All values below are estimates from a machine-learned model of what the named method would give, not calculations or measurements. Some random noise has been added.

Checked the estimated HSE06 defect binding energy (pair and separate parts all uncharged, positive means bound) for interstitial Ag directly beside Ge on a host lattice site in silicon and got -0.18 eV.
Applied to a single AlV defect in Ge (Fd-3m) with C at an interstitial site attached, estimated HSE06 gives the attachment energy (one extra neutral interstitial joining a neutral cluster, positive if bound) as 4.9 eV.
Estimated HSE06 predicts the binding energy for a defect pair in SiGe, ordered as zinc blende (the real alloy is random) with the As_Ge substitutional defect next to a vacant Ge site (remark: all defects neutral) to be 1.59 eV.
Property: interstitial detachment energy (cost of moving the added interstitial far from the cluster, all species neutral); system: the Ru interstitial bound to the Se3V complex in Ge (Fd-3m); estimated HSE06 value: 1.73 eV.
In the estimated HSE06 description of a single Mn interstitial bound to the Al3V complex in Ge, the interstitial trapping energy (energy before capture minus energy after, neutral charge states throughout) is 2.7 eV.
Result for germanium containing an extra C atom between lattice sites attached to the vacancy-centred Se3V cluster (remark: all defects neutral), estimated HSE06 level, stepwise interstitial binding energy: 1.0 eV.
